Formula	Symmetry	Theory	Predicted band gap [eV]
Li3PaSe4	P2/c, #13	ML-G0W0 with spin-orbit coupling	2.68